Machine-learning estimates for known or invented materials (not simulated directly)

With ML-r2SCAN+U, we obtain for MnNa2O6Si2 [Pnnm, orthorhombic] a hole mass of 16.3 m_e.